compound	space group	theory	result
Sr4V10As3I3O21	P2/m	ML-r²SCAN shifted to the HSE06 gap + SOC	α at 589 nm (direct transitions only) 2.7 per μm
Cs2IrAuS4	Amm2	ML-DFT (r2SCAN)	cohesive energy per atom with spin-orbit coupling (SOC) 3.65 eV/atom